Formula, Theory, Remark, Mass density [g/cm³]
melt-quenched amorphous Al-B-O (cation ratio Al:B = 83:17), ML-r2SCAN+rVV10, a learned potential made the glass, 3.0